Task: estimate the ML-hybrid DFT (HSE06) result for BaTi2Ga4Fe2O14 [P-1].
Answer: estimated minimum direct band gap 4.14 eV

Task: estimate the ML-hybrid DFT (HSE06) result for Ba12Ca4BiAs3Te10 [Pm].
Answer: estimated minimum direct band gap 1.58 eV

Q: What does ML-hybrid DFT (HSE06) give for K6VCl8 [Fm-3m]?
A: The estimated minimum direct band gap is 4.12 eV.

Q: What does ML-DFT (r2SCAN) give for KTlIrF6 [P-31c]?
A: The estimated minimum direct band gap is 0.51 eV.

Task: estimate the ML-DFT (r2SCAN) result for BaInZr4N7 [P63mc].
Answer: estimated minimum direct band gap 1.66 eV

Q: What does ML-hybrid DFT (HSE06) give for InGa(BiO3)2 [R-3]?
A: The estimated minimum direct band gap is 4.23 eV.

Task: estimate the ML-hybrid DFT (HSE06) result for LiBeN [I41/acd].
Answer: estimated minimum direct band gap 4.00 eV

Q: What does ML-GW (G0W0 from r²SCAN) give for Au2P2S6 [R-3m]?
A: The estimated minimum direct band gap is 2.16 eV.

Q: What does ML-r²SCAN+rVV10 give for (S2)Sb(Br2)F6 [P-1]?
A: The estimated minimum direct band gap is 1.18 eV.

Q: What does ML-DFT (r2SCAN) give for CdV2O6 [C2/c]?
A: The estimated minimum direct band gap is 3.16 eV.

Q: What does ML-hybrid DFT (HSE06) give for Cs4V2O3S4 [Pnma]?
A: The estimated minimum direct band gap is 2.74 eV.

Q: What does ML-hybrid DFT (HSE06) give for YTiNbO6 [P-31c]?
A: The estimated minimum direct band gap is 5.01 eV.

Q: What does ML-r²SCAN+U give for Ba2GaF7 [C2/c]?
A: The estimated minimum direct band gap is 6.84 eV.

Task: estimate the ML-r²SCAN+rVV10 result for BaCdMgF6 [R3c].
Answer: estimated minimum direct band gap 5.67 eV

Q: What does ML-hybrid DFT (HSE06) give for BaSrTlSbO6 [P-1]?
A: The estimated minimum direct band gap is 2.21 eV.

Q: What does ML-r²SCAN+rVV10 give for CaZnAs12H24C12O20 [P-1]?
A: The estimated minimum direct band gap is 3.61 eV.

Q: What does ML-hybrid DFT (HSE06) give for LuMn2Cu3P4S15 [P-1]?
A: The estimated minimum direct band gap is 2.81 eV.

Task: estimate the ML-r²SCAN+rVV10 result for C4H8Cl3NO [Cc].
Answer: estimated minimum direct band gap 4.68 eV

Q: What does ML-DFT (r2SCAN) give for Ra2Cu2TeSF2 [P4mm]?
A: The estimated minimum direct band gap is 1.53 eV.

Task: estimate the ML-hybrid DFT (HSE06) result for Li7LuZr2N6 [P-31m].
Answer: estimated minimum direct band gap 3.30 eV

Q: What does ML-hybrid DFT (HSE06) give for C35H30ClFN4O4 [P1]?
A: The estimated minimum direct band gap is 3.63 eV.

Task: estimate the ML-r²SCAN+rVV10 result for Ba3BiO3Cl3 [Pnma].
Answer: estimated minimum direct band gap 4.38 eV

Q: What does ML-DFT (r2SCAN) give for SrNaF5 [C2/c]?
A: The estimated minimum direct band gap is 1.76 eV.

Q: What does ML-hybrid DFT (HSE06) give for K3OsNb2O9 [P4/mmm]?
A: The estimated minimum direct band gap is 1.73 eV.